# Neural-network predictions for materials that may not exist (not calculations)

ML-r2SCAN gives the (0001) surface of ZnPtO3 in R-3 an adsorption energy of Cl by r2SCAN of 0.92 eV. ML-r2SCAN predicts that Mg6Ga5Sn in Cmmm has a bulk modulus of 54 GPa.